Surrogate-model predictions

[ML-estimated HSE06] rhombohedral perovskite LaAlO3, Co–Sc complex (Co_i–Sc_Al) (remark: shallow levels aren't counted): trap level E_t − E_v (2+/+) = 2.51 eV
[surrogate HSE06] monoclinic ZrO2, H–I complex (H_i–I_O): pair binding energy (neutral pair from neutral constituents, positive if bound) = 2.43 eV
[ML-HSE06] 4H-SiC, Sr–Sc complex (Sr_Si–Sc_Si): pair binding energy (Sc_Si (q = -1) + Sr_Si (q = -1) ⇌ (Sc_Si–Sr_Si) (q = -2), positive if bound) = -0.16 eV
[ML-predicted HSE06] Si, Si–Li complex (Si_i–Li_i) (remark: shallow levels aren't counted): trap level E_t − E_v (0/-) = 0.88 eV
[ML-HSE06] bixbyite In2O3 in Ia-3, Ti on In's site next to interstitial Fe: pair binding energy (Fermi level at the host's own trapped hole's level, positive if bound) = -0.86 eV
[ML-predicted HSE06] MgO in Fm-3m, Al on Mg's site next to interstitial Cu (remark: shallow levels aren't counted): trap level E_t − E_v (2+/0) = 5.28 eV
[estimated HSE06] ferroelectric orthorhombic HfO2, Ti–Ag complex (Ti_Hf–Ag_Hf): pair binding energy (Ag_Hf (q = -2) + Ti_Hf (q = 0) ⇌ (Ag_Hf–Ti_Hf) (q = -2), positive if bound) = 0.38 eV
[ML-predicted HSE06] monoclinic Ga2O3, C–Hf complex (C_i–Hf_Ga): pair binding energy (E_F = E_v + E_g/2, positive if bound) = -0.7 eV